Machine-learning estimates, not calculations

ML-r2SCAN+rVV10 predicts that CuPd(110) on top of lithium fluoride (110) (remark: this method failed a lab check: a work of adhesion's change between two substrates) has a work of separation of 0.7 J m-2.
ML-r2SCAN+rVV10 predicts that Fm-3m sodium bromide (100)/P-3m1 SrZn2As2(10-11) has a work of separation of 0.4 J m-2.
ML-r2SCAN+rVV10 gives P-3m1 SiTe2(01-11) on P6/mmm LaGa2(0001) a work of separation of 2.3 J m-2.
ML-r2SCAN+rVV10 gives Pmmn RuB2(001) on R-3m LiCoO2(10-14) (remark: this method failed a lab check: work of separation) a work of separation of 2.4 J m-2.
ML-r2SCAN+rVV10 gives P63/mmc Ti3SiC2(0001) on P-3m1 Ta2C(0001) a work of separation of 6.1 J m-2.
ML-r2SCAN+rVV10 predicts that Pm-3m MgAg(110)/F-43m aluminum phosphide (100) (remark: this method failed a lab check: work of separation) has a work of separation of 1.3 J m-2.
ML-r2SCAN+rVV10 gives I-43d yttrium sesquicarbide (100)/P2_1/m zirconium tritelluride (001) a work of separation of 1.4 J m-2.
ML-r2SCAN+rVV10 gives P6_3/mmc ruthenium(0001)/Fm-3m scandium arsenide (100) a work of separation of 2.7 J m-2.
ML-r2SCAN+rVV10 gives Fd-3m iron(II,III) oxide (100)/Im-3m niobium(110) a work of separation of 3 J m-2.
ML-r2SCAN+rVV10 gives Pnma palladium monosilicide (111)/P6_3/mmc lanthanum(0001) a work of separation of 2.8 J m-2.
ML-r2SCAN+rVV10 gives R-3m RbDyO2(10-14)/I4/mcm tribarium silicate (112) a work of separation of 0.7 J m-2.
ML-r2SCAN+rVV10 predicts that P-421c Pd4S(110) on Pnma PdGe(101) has a work of separation of 3.6 J m-2.
ML-r2SCAN+rVV10 predicts that R-3 Pd20Te7(11-20) on Pnma Cr3C2(001) has a work of separation of 3.2 J m-2.
ML-r2SCAN+rVV10 predicts that Pm-3m nickel monoaluminide (110)/R-3m RbLuSe2(11-20) (remark: this method failed a lab check: work of separation) has a work of separation of 0.7 J m-2.
ML-r2SCAN+rVV10 gives Cmcm Pd3Te2(110)/I222 Ag2BaSnS4(010) (remark: this method failed a lab check: work of separation) a work of separation of 0.9 J m-2.
ML-r2SCAN+rVV10 predicts that Cmc2_1 barium zinc fluoride (010)/P4_2/mnm germanium dioxide (100) has a work of separation of 0.9 J m-2.
ML-r2SCAN+rVV10 gives lithium(110) on top of anatase-structured titanium dioxide (101) (remark: this method failed a lab check: a work of adhesion's change between two substrates) a work of separation of 2.1 J m-2.
ML-r2SCAN+rVV10 gives P6_3/mmc technetium(10-11)/I4/mcm cobalt distannide (110) a work of separation of 3.5 J m-2.
ML-r2SCAN+rVV10 predicts that P4/mbm yttrium tetraboride (110)/P6_3/mmc Mo2GaC(0001) has a work of separation of 4.6 J m-2.
ML-r2SCAN+rVV10 predicts that P63/mcm Hf5Ge3(10-10) on I-42d ZnGeP2(110) (remark: this method failed a lab check: work of separation) has a work of separation of 3 J m-2.
ML-r2SCAN+rVV10 gives Fm-3m strontium oxide (100)/F-43m TaRuSb(110) a work of separation of 1.2 J m-2.
ML-r2SCAN+rVV10 predicts that Pm-3m ScPd3(111)/P6_3/mmc rhodium monotelluride (10-10) has a work of separation of 1.9 J m-2.
ML-r2SCAN+rVV10 predicts that P6/mmm scandium diboride (0001)/Fd-3m germanium(100) (remark: this method failed a lab check: work of separation) has a work of separation of 2.9 J m-2.
ML-r2SCAN+rVV10 predicts that Pm-3m YZn(110) on F-43m YNiSb(110) (remark: this method failed a lab check: work of separation) has a work of separation of 2.2 J m-2.